LaNi$_{2}$RuB (P4/mmm) by ML-r2SCAN meta-GGA -> predicted band gap 0.00 eV